Machine-learning estimates, not calculations

tetragonal Pd4S (110) on top of trigonal Ge2As2Te5 (0001); ML-predicted r2SCAN+rVV10 (remark: this method failed a lab check: work of separation); work of interfacial separation 1.96 J/m^2
Fd-3m PrMg2(100) on Pm-3m MgAg(100); ML-predicted r2SCAN+rVV10; work of interfacial separation 2.05 J/m^2
cubic Pd16S7 (110) on top of cubic SrCl2 (110); ML-predicted r2SCAN+rVV10 (remark: this method failed a lab check: work of separation); work of interfacial separation 0.85 J/m^2
C2/m Ni3Sn4(100) on I4/mcm Hf2Ge(101); ML-predicted r2SCAN+rVV10; work of interfacial separation 3.27 J/m^2
hexagonal Re (0001) on top of B2 HoRh (111); ML-predicted r2SCAN+rVV10; work of interfacial separation 3.9 J/m^2
tetragonal Ta5Si3 (110) on top of bcc Cr (110); ML-predicted r2SCAN+rVV10; work of interfacial separation 4.08 J/m^2
rutile-type TiO2 (101)–V (110) interface; ML-predicted r2SCAN+rVV10 (remark: this method failed a lab check: a work of adhesion's change between two substrates); work of separation (WoS) 3.19 J/m^2
Fm-3m NdTe(100) on P42/mnm MgH2(100); ML-predicted r2SCAN+rVV10 (remark: this method failed a lab check: work of separation); work of interfacial separation 0.78 J/m^2
zircon-type HfSiO4 (100) on top of cubic K2PtCl6 (111); ML-predicted r2SCAN+rVV10; work of interfacial separation 0.58 J/m^2
cubic Ba2MgWO6 (111) on top of aragonite-type NdBO3 (011); ML-predicted r2SCAN+rVV10; work of interfacial separation 1.85 J/m^2
cubic DyH2 (110) on top of D022 NbGa3 (112); ML-predicted r2SCAN+rVV10; work of interfacial separation 1.94 J/m^2
B2 ErMg (111) on top of hexagonal Sm (0001); ML-predicted r2SCAN+rVV10; work of interfacial separation 2.04 J/m^2
cubic CdTe (110) on top of ilmenite-type CaSnO3 (10-14); ML-predicted r2SCAN+rVV10; work of interfacial separation 0.63 J/m^2
Pm-3m LiTl(100) on I4/mmm Y2BiO2(001); ML-predicted r2SCAN+rVV10; work of interfacial separation 1.81 J/m^2
hexagonal ZrNi3 (10-11) on top of tetragonal TiGa3 (112); ML-predicted r2SCAN+rVV10; work of interfacial separation 3.86 J/m^2
Pnma SrSnO3(010) on Ibam SiS2(010); ML-predicted r2SCAN+rVV10; work of interfacial separation 0.37 J/m^2
Fm-3m AgCl(100) on I4/mmm Ba2ZrO4(001); ML-predicted r2SCAN+rVV10; work of interfacial separation 0.65 J/m^2
hexagonal NiAs (10-10) on top of orthorhombic Ca2Ge (100); ML-predicted r2SCAN+rVV10 (remark: this method failed a lab check: work of separation); work of interfacial separation 1.68 J/m^2
bcc Li (110) on top of half-Heusler LiAlSi (110); ML-predicted r2SCAN+rVV10 (remark: this method failed a lab check: work of separation); work of interfacial separation 1.36 J/m^2
trigonal Ni2In3 (0001) on top of rhombohedral RbNdO2 (0001); ML-predicted r2SCAN+rVV10 (remark: this method failed a lab check: work of separation); work of interfacial separation 0.5 J/m^2
AuCu3-type TmIn3 (111) on top of cubic BaMoO3 (111); ML-predicted r2SCAN+rVV10; work of interfacial separation 2.28 J/m^2
β-Mo2N (001) on top of cubic ScNiSb (100); ML-predicted r2SCAN+rVV10 (remark: this method failed a lab check: work of separation); work of interfacial separation 2.69 J/m^2
cubic TiC (100) on top of rhombohedral RbLaS2 (10-14); ML-predicted r2SCAN+rVV10 (remark: this method failed a lab check: work of separation); work of interfacial separation 0.58 J/m^2
monoclinic ZrS3 (001) on top of cubic Rb2PbCl6 (110); ML-predicted r2SCAN+rVV10; work of interfacial separation 0.19 J/m^2
rhombohedral Ti2O3 (0001) on top of trigonal Sc2C (0001); ML-predicted r2SCAN+rVV10; work of interfacial separation 1.73 J/m^2
P63/mmc Ta3AlC2(0001) on F-43m GaAs(111)B; ML-predicted r2SCAN+rVV10 (remark: this method failed a lab check: work of separation); work of interfacial separation 3.53 J/m^2
cubic SrN2O6 (100) on top of hexagonal MgTe (11-20); ML-predicted r2SCAN+rVV10; work of interfacial separation 0.73 J/m^2
rhombohedral LaCuO3 (11-20) on top of rhombohedral TlBiTe2 (10-14); ML-predicted r2SCAN+rVV10 (remark: this method failed a lab check: work of separation); work of interfacial separation 1.02 J/m^2
Pm-3m YPt3(100) on Pm-3m SrHg(111); ML-predicted r2SCAN+rVV10; work of interfacial separation 2.82 J/m^2
monoclinic ZrSe3 (001) on top of rhombohedral Bi2Te2S (0001); ML-predicted r2SCAN+rVV10; work of interfacial separation 0.31 J/m^2
MgWO4 (−111)–Nb (110) interface; ML-predicted r2SCAN+rVV10 (remark: this method failed a lab check: a work of adhesion's change between two substrates); work of separation (WoS) 2.12 J/m^2
Pnnm NiSb2(110) on R-3c Ni3C(01-12); ML-predicted r2SCAN+rVV10; work of interfacial separation 3.11 J/m^2